Within ML-r²SCAN+rVV10, In2Ga3AlAs6 (space group P21/c) (temperature: 300) is found to have an average LTC at 300 K excluding isotope scattering, from r2SCAN Boltzmann transport calculations of 13.9 W/m-K.
Mn2GaCo3Ni5 (space group #71) was studied in ML-PBEsol, where its formation energy per atom equals -0.06 eV atom⁻¹.
Co(0001) on Li3PO4(110) (lithiophosphate structure) was studied in ML-r²SCAN+rVV10 (remark: this method failed a lab check), where its W_sep equals 0.58 J/m2.
a (110)-oriented V15Ga2Co3Ni2 surface (space group #107) was studied in ML-r²SCAN, where its electron work function equals 4.18 eV.